Sr2CdBiSb in Cmc21 was studied in ML-r2SCAN+rVV10, where its hole mass equals 0.314 m_e.
Within ML-r2SCAN, the Pd9AuAl2(102) surface in P4/mmm is found to have a surface energy of 1.54 J/m2.
Al2O3 (11−20) (corundum type) covered by Y (0001) was studied in ML-r2SCAN+rVV10 with HSE06 band edges, where its electron barrier equals 2.54 eV.
Within ML-HSE06, Rb4V3NbO12 in R-3m is found to have an estimated band gap of 4.29 eV.
Pd solute in hcp Co at 450 K was studied in ML-r2SCAN, where its free energy of segregation to grain boundaries equals -0.26 eV.
The (001) surface of NaPtN in P42/mmc was studied in ML-r2SCAN, where its work function equals 2.01 eV.
Within ML-r2SCAN, Mg solute in hcp Co at 450 K is found to have a free energy of segregation to grain boundaries of -0.48 eV.
Within ML-r2SCAN+rVV10 with HSE06 band edges, the Mn5Ge3 (0001)/ZrGeO4 (112) contact, coincidence cell 2 (remark: this method failed a lab check) is found to have an electron barrier of 1.92 eV.
F in Ir at 700 K was studied in ML-r2SCAN, where its free energy of segregation to grain boundaries equals -1.51 eV.
CuAlTeS in I212121 was studied in ML-r2SCAN, where its mean electron mass equals 0.260 m_e.
Within an ML model of a learned potential, amorphous Ge70Mg17Ta13 oxynitride with 10% N is found to have a density of 4.19 g/cm³.
(Li,W)O_x-inserted amorphous SiO2/HfO2 (inserted cations: 50% Li, 50% W) was studied in ML-r2SCAN (remark: a learned potential made the glass; this method failed a lab check; the HfO2 is largely crystalline), where its threshold shift equals -0.651 V.
La3Cr2CoSO4 in C2/m was studied in ML-r2SCAN+rVV10, where its energy of formation equals -2.48 eV/atom.
the K2NaAlO3(001) surface in Cmme was studied in ML-r2SCAN, where its surface energy equals 0.76 J/m2.
Y3BiS6 in P21/m was studied in ML-HSE06, where its electronic permittivity equals 7.20.
Cu2YScSe4 in I-4 was studied in ML-r2SCAN, where its hole mass equals 2.28 m_e.